At the ML-r2SCAN+rVV10 level, Mn2CdS3(100) surface (space group Cmc21) (from the bulk band edges) shows an E_vac − E_VBM of 6.32 eV.
At the ML-r2SCAN with HSE06 band edges level, AuGa2/AlGaN2 (10-10) (remark: this method failed a lab check) shows an n-type Schottky barrier of 1.83 eV.
According to ML-r2SCAN with HSE06 band edges, Zr replacing Ta in Ta2Ni3S8 (space group Pbam) (in the growth regime where the defect forms most readily) (remark: further charges may be stable) has a midgap formation energy of 0.83 eV.
At the ML-r²SCAN level, Ca3La2Ag3SbF18 (space group P3) shows an electron effective mass m* of 1.26 mₑ.